These calculated values have been blurred a little, so none is exact.

Our approximate HSE06 estimate of the impurity energy difference (In0.5Ga0.5As bulk minus InP bulk) for C in place of As or P at the interface of In0.5Ga0.5As on InP(001) (1.43×10¹⁴ per cm²) is -0.45 eV.
We report the approximate r2SCAN strongest segregation energy for Sr in Ag at 800 K as about -1.17 eV.
Estimated Ec(Ba3Nb2O8) - Ec(CaCO3) for R-3m Ba3Nb2O8(0001) on R-3c CaCO3(0001) (approximate r²SCAN+rVV10 with HSE06 band edges): -0.95 eV.
If approximate r2SCAN is used for vacancy-assisted diffusion of substitutional Pt on Rh sites in rhodium, the resulting single-vacancy formation energy is about 1.7 eV.
Going by approximate HSE06 + spin-orbit coupling, the Ev(GaAs0.875Sb0.125) - Ev(Al0.5625Ga0.4375As) for a GaAsSb (Sb content 12.5%)/AlGaAs (Al content 56.25%) heterostructure grown on GaAs(001) should be about 0.60 eV.
In approximate r2SCAN, the segregation energy from bulk GaAs associated with Ga- or In-site Fe at the In0.5Ga0.5P-on-GaAs(001) interface (1.56×10¹⁴/cm²) is -0.2 eV.
The short answer is that the approximate HSE06 metastable donor level (+1/0) above Ev for the Na–Hf complex (Na_i–Hf_Si) in alpha-quartz silica is 7.2 eV.
System: the Te-on-As substitutional defect at the interface of AlAs on (001)-oriented GaAs (1.56×10¹⁴/cm²); functional: approximate HSE06; dopant energy on the As sublattice deep inside GaAs, relative to the primary interface site: 0.0 eV.
The short answer is that the approximate HSE06 acceptor level (0/−1) below Ec for the Ti–La complex (Ti_Hf–La_Hf) in ordered Hf0.5Zr0.5O2 (Pc, long-range-ordered alloy) is 4.87 eV.
As for the Re impurity in Pd at T = 450 K, the strongest segregation energy with approximate r2SCAN comes out at about -0.40 eV.
In this work, the E_mig for 3D diffusion for vacancy-assisted diffusion of substitutional Fe on Al sites in alumina (R-3c, corundum, -3 charge state, unpaired electrons: 5) (remark: 1 of the search's elastic bands or relaxations gave no result, which could hide a lower path) at the approximate r2SCAN level is 2.3 eV.
Checked the approximate r2SCAN E_mig for 3D diffusion for F interstitial migration in zinc selenide (-1 charge state) and got about 1.47 eV.
We consider the Zn–Si complex (Zn_Ga–Si_Ga) in gallium nitride, for which the approximate HSE06 complex binding energy (positive means attraction) for neutral pair from neutral constituents is about 3.4 eV.
In approximate r²SCAN+rVV10 with HSE06 band edges, the Ev(MoSTe) - Ev(HfS2) associated with HfS2 on MoSTe (remark: unreliable, as it has next to no gap; this method failed a lab check: barrier for holes) is about 2.13 eV.
Our approximate HSE06 estimate of the complex binding energy (positive means attraction) for EF at midgap for the Na–Na complex (Na_Cd–Na_Cd) in cadmium telluride is about -0.58 eV.
Approximate r2SCAN | the Pb impurity in Au at T = 650 K | strongest segregation energy | about -0.5 eV
For O on N's site next to O on N's site in Si2N2O (Cmc21) (remark: the host may rearrange around O_N–O_N(0)), approximate HSE06 gives the complex binding energy (positive means attraction) for neutral pair from neutral constituents as 1.63 eV.
Turning to the Sn-doped a-Ti0.50Si0.50/Si contact (sample 3, dopant on Si site 1 in plane 3, with 4 Si neighbors), the approximate r²SCAN (VASP, relaxed, force limit: 0.01, spin orbit: False) electron injection barrier shift amounts to about -0.18 eV.
